Surrogate-model predictions

| Compound | System | Theory | Remark | Transition level below conduction band (-1/-2) [eV] |
|---|---|---|---|---|
| baddeleyite (ZrO2) | Mg incorporated on the Zr sublattice paired with W incorporated on the Zr sublattice | estimated HSE06 | shallow levels aren't counted | 1.23 |